Estimated by a model fitted to DFT

We ran ML-hybrid DFT (HSE06) on P on Hf's site next to interstitial F in HfO2 in Pca21 and found that its binding energy of the complex (energy released on pairing) for P_Hf[+] + F_i[0] → (P_Hf-F_i)[+] is 0.59 eV.
When C on Se's site next to O on Se's site in 2H-WSe2 in P63/mmc is calculated with ML-estimated hybrid DFT (HSE06), the binding energy of the complex (energy released on pairing) for C_Se[0] + O_Se[0] → (C_Se-O_Se)[0] is -0.03 eV.
When Cd on In's site next to interstitial vanadium (V, which isn't a vacancy) in bixbyite In2O3 in Ia-3 is calculated with ML-predicted hybrid DFT (HSE06), the binding energy of the complex (energy released on pairing) for Cd_In[-] + vanadium_i[2+] → (Cd_In-vanadium_i)[+] is 1.25 eV.
We ran surrogate hybrid DFT (HSE06) on I on N's site next to interstitial K in wurtzite AlN in P63mc and found that its binding energy of the complex (energy released on pairing) for I_N[0] + K_i[-] → (I_N-K_i)[-] is 0.92 eV.
We ran ML-hybrid DFT (HSE06) on the N_O–O_i pair in alpha-quartz SiO2 and found that its binding energy of the complex (energy released on pairing) for neutral defects is 2.02 eV.
When the Li_i–Mn_i pair in diamond cubic Si is calculated with ML-estimated hybrid DFT (HSE06), the binding energy of the complex (energy released on pairing) for neutral defects is 0.49 eV.
When the C_Ga–Li_In pair in CuAu-I ordered In0.5Ga0.5As (an ordered alloy) is calculated with surrogate hybrid DFT (HSE06), the binding energy of the complex (energy released on pairing) for Fermi level at the valence band maximum is 0.51 eV.
We ran ML-predicted hybrid DFT (HSE06) on the Se_O–F_i pair in m-ZrO2 and found that its binding energy of the complex (energy released on pairing) for neutral defects is 1.18 eV.
We ran ML-hybrid DFT (HSE06) on the Na_Ga–V_Ga pair in wurtzite GaN in P6_3mc and found that its binding energy of the complex (energy released on pairing) for neutral defects is 2.47 eV.
We ran ML-predicted hybrid DFT (HSE06) on the Nb_Ga–Si_Ga pair in monoclinic Ga2O3 and found that its binding energy of the complex (energy released on pairing) for Nb_Ga[0] + Si_Ga[+] → (Nb_Ga-Si_Ga)[+] is 0.01 eV.
We ran ML-estimated hybrid DFT (HSE06) on the Mo_Y–Sb_Y pair in C-type Y2O3 and found that its binding energy of the complex (energy released on pairing) for Mo_Y[-] + Sb_Y[2-] → (Mo_Y-Sb_Y)[3-] is 0.56 eV.
We ran ML-estimated hybrid DFT (HSE06) on Zr on B's site next to interstitial H in BN in F-43m and found that its binding energy of the complex (energy released on pairing) for Zr_B[0] + H_i[-] → (Zr_B-H_i)[-] is 1.54 eV.
When the N_C–O_C pair in diamond (C) is calculated with ML-estimated hybrid DFT (HSE06), the binding energy of the complex (energy released on pairing) for Fermi level in the middle of the gap is 2.95 eV.
When the Sn_C–Li_i pair in 4H-SiC is calculated with ML-predicted hybrid DFT (HSE06), the binding energy of the complex (energy released on pairing) for Sn_C[0] + Li_i[-] → (Sn_C-Li_i)[-] is 0.64 eV.
We ran estimated hybrid DFT (HSE06) on the Sc_Si–V_Si pair in zircon-type HfSiO4 and found that its binding energy of the complex (energy released on pairing) for Fermi level at the valence band maximum is 0.99 eV.
When the C_O–Fe_Cu pair in cuprite (Cu2O) is calculated with ML-predicted hybrid DFT (HSE06), the binding energy of the complex (energy released on pairing) for Fermi level at the valence band maximum is 0.8 eV.
We ran ML-hybrid DFT (HSE06) on the K_Ge–N_Ge pair in diamond-cubic Ge and found that its binding energy of the complex (energy released on pairing) for K_Ge[-] + N_Ge[-] → (K_Ge-N_Ge)[2-] is 2.26 eV.
We ran ML-hybrid DFT (HSE06) on the Al_Ti–Zn_Ti pair in rutile (TiO2) and found that its binding energy of the complex (energy released on pairing) for Al_Ti[0] + Zn_Ti[0] → (Al_Ti-Zn_Ti)[0] is 0.61 eV.
We ran estimated hybrid DFT (HSE06) on the V_O–Mn_i pair in ceria (CeO2) and found that its binding energy of the complex (energy released on pairing) for V_O[0] + Mn_i[-] → (V_O-Mn_i)[-] is 0.78 eV.
When As on Se's site next to F on Se's site in zinc-blende ZnSe in F-43m is calculated with ML-estimated hybrid DFT (HSE06), the binding energy of the complex (energy released on pairing) for As_Se[0] + F_Se[+] → (As_Se-F_Se)[+] is 0.28 eV.
When Na on Hf's site next to S on O's site in HfZrO4 in Pc (an ordered alloy) is calculated with ML-hybrid DFT (HSE06), the binding energy of the complex (energy released on pairing) for neutral defects is 3.96 eV.
We ran ML-estimated hybrid DFT (HSE06) on the Sb_Zn–Sn_Ga pair in InGaZnO4 in P2/m (an ordered alloy) and found that its binding energy of the complex (energy released on pairing) for Sb_Zn[+] + Sn_Ga[+] → (Sb_Zn-Sn_Ga)[2+] is -0.3 eV.
When the In_Ga–Fe_i pair in zinc-blende GaAs is calculated with ML-predicted hybrid DFT (HSE06), the binding energy of the complex (energy released on pairing) for neutral defects is 0.03 eV.
When the P_Si–Y_Si pair in beta-Si3N4 in P6_3/m is calculated with ML-predicted hybrid DFT (HSE06), the binding energy of the complex (energy released on pairing) for P_Si[3-] + Y_Si[-] → (P_Si-Y_Si)[4-] is -0.85 eV.